Calculated results with some random noise added

approximate r2SCAN run on zinc-blende CdTe [F-43m], beryllium hopping between interstitial positions, q=+2 finished: migration barrier for 3D diffusion = 0.48 eV
approximate HSE06 run on diamond-cubic Ge [Fd-3m], S_Ge-O_i pair finished: pair binding energy for neutral pair from neutral constituents (positive = bound) = 0.48 eV
approximate HSE06 run on HfSiO4 [I41/amd], Al on Si's site next to Si on Hf's site (remark: Al_Si–Si_Hf can rearrange into a lower defect) finished: pair binding energy for (Al_Si–Si_Hf)^{3-} from Al_Si^{-} + Si_Hf^{2-} (positive = bound) = -0.26 eV
approximate HSE06 run on diamond cubic Si [Fd-3m], S on Si's site next to Sn on Si's site finished: (2+/+) CTL below the CBM = 0.88 eV
approximate HSE06 run on theta-Al2O3, Si_Al-Vac_O pair finished: pair binding energy for (Si_Al–Vac_O)^{-} from Si_Al^{-} + Vac_O^{0} (positive = bound) = 1.28 eV
approximate HSE06 run on ZrHfO4 [Pc], Sr_Hf-W_Hf pair, ordered alloy phase (remark: the host may rearrange around Sr_Hf–W_Hf(+3); the host may rearrange around Sr_Hf(+1)) finished: pair binding energy for (Sr_Hf–W_Hf)^{3+} from Sr_Hf^{+} + W_Hf^{2+} (positive = bound) = 0.19 eV
approximate HSE06 run on wurtzite GaN, Be_Ga-Ca_Ga pair (remark: the host may rearrange around Be_Ga–Ca_Ga(+1)) finished: pair binding energy for (Be_Ga–Ca_Ga)^{+} from Be_Ga^{0} + Ca_Ga^{+} (positive = bound) = 1.44 eV
approximate HSE06 run on beta-Ga2O3 [C2/m], Al_Ga-Vac_O pair (remark: Al_Ga–v_O(+2) has rearranged away from the named sites) finished: (2+/0) CTL above the VBM = 3.25 eV